These calculated values have been blurred a little, so none is exact

When C vacancy in C (Fd-3m) is calculated with approximate hybrid DFT (HSE06), the charge-state transition level (+1/0) referenced to the VBM is 0.72 eV.
When an Al atom occupying a Ge lattice site complexed with an Al atom occupying a Ge lattice site (Al(Ge)–Al(Ge)) in alpha-quartz GeO₂ (P3₁21, no. 152) is calculated with approximate hybrid DFT (HSE06) (remark: the host may rearrange around Al_Ge–Al_Ge(+1); a lower state of Al_Ge–Al_Ge(+1) may be missing), the charge-state transition level (+1/−1) referenced to the VBM is 1.79 eV.
We ran approximate hybrid DFT (HSE06) on an Al atom occupying a Hf lattice site complexed with a S atom occupying an O lattice site (Al(Hf)–S(O)) in monoclinic HfO₂ (P2₁/c, no. 14) (remark: a level of Al_Hf–S_O may be missing) and found that its charge-state transition level (+3/−1) referenced to the VBM is 2.44 eV.
We ran approximate hybrid DFT (HSE06) on a P atom occupying a Si lattice site complexed with a Zr vacancy (P(Si)–V(Zr)) in zircon-type ZrSiO₄ (remark: the host may rearrange around P_Si–v_Zr(+2); a lower state of P_Si–v_Zr(+2) may be missing; the host may rearrange around P_Si–v_Zr(+1); P_Si–v_Zr can rearrange into a lower defect) and found that its charge-state transition level (+2/+1) referenced to the VBM is 1.25 eV.
We ran approximate hybrid DFT (HSE06) on a Ca atom occupying an Al lattice site complexed with a Cl atom occupying an O lattice site (Ca(Al)–Cl(O)) in corundum (Al₂O₃) and found that its charge-state transition level (+1/0) referenced to the VBM is 0.85 eV.
When an In atom occupying a Ga lattice site complexed with interstitial O (In(Ga)–Oᵢ) in monoclinic Ga₂O₃ is calculated with approximate hybrid DFT (HSE06), the charge-state transition level (+1/0) referenced to the VBM is 1.47 eV.
We ran approximate hybrid DFT (HSE06) on a Ca atom occupying a Ga lattice site complexed with a Ga vacancy (Ca(Ga)–V(Ga)) in wurtzite GaN (remark: the host may rearrange around Ca_Ga–v_Ga(0); the host may rearrange around Ca_Ga–v_Ga(-1); Ca_Ga–v_Ga can rearrange into a lower defect) and found that its charge-state transition level (0/−1) referenced to the VBM is 1.85 eV.
When an Al atom occupying a Ti lattice site complexed with a Nb atom occupying a Ti lattice site (Al(Ti)–Nb(Ti)) in rutile (TiO₂) is calculated with approximate hybrid DFT (HSE06) (remark: sensitive to the host's soft mode), the charge-state transition level (0/−1) referenced to the VBM is 3.08 eV.
When a C atom occupying a Si lattice site complexed with a Mg atom occupying a Si lattice site (C(Si)–Mg(Si)) in α-quartz SiO₂ (P3₂21, no. 154) is calculated with approximate hybrid DFT (HSE06) (remark: the host may rearrange around C_Si–Mg_Si(+1); C_Si–Mg_Si can rearrange into a lower defect), the charge-state transition level (+1/0) referenced to the VBM is 1.58 eV.
When a Be atom occupying a B lattice site complexed with a C atom occupying an As lattice site (Be(B)–C(As)) in cubic BAs (F4̄3m, no. 216) is calculated with approximate hybrid DFT (HSE06) (remark: Be_B–C_As(0) may not be converged), the charge-state transition level (0/−1) referenced to the VBM is 0.36 eV.
We ran approximate hybrid DFT (HSE06) on a Mg atom occupying an In lattice site complexed with a P vacancy (Mg(In)–V(P)) in zinc-blende InP (remark: at or just beyond a band edge in HSE06) and found that its charge-state transition level (0/−1) referenced to the VBM is 1.51 eV.
We ran approximate hybrid DFT (HSE06) on a Ga atom occupying an In lattice site complexed with an In vacancy (Ga(In)–V(In)) in bixbyite In₂O₃ (Ia3̄, no. 206) (remark: the host may rearrange around Ga_In–v_In(+1)) and found that its charge-state transition level (+1/0) referenced to the VBM is 1.58 eV.